Estimated by a model fitted to DFT

Formula, System, Method, Remark, Result
θ-Al2O3, B-W pair (B_Al–W_Al), ML-predicted HSE06, shallow levels aren't counted, (2+/+) thermodynamic transition level above the valence band edge 2.81 eV
zinc blende BN, O-Sn pair (O_N–Sn_B), surrogate HSE06, shallow levels aren't counted, (0/2-) thermodynamic transition level above the valence band edge 5.45 eV
Si, Al-vacancy pair (Al_Si–V_Si), ML-estimated HSE06, shallow levels aren't counted, (+/0) thermodynamic transition level above the valence band edge 0.21 eV
GaN, Hf-Sn pair (Hf_Ga–Sn_Ga), ML-predicted HSE06, shallow levels aren't counted, (2+/+) thermodynamic transition level above the valence band edge 3.09 eV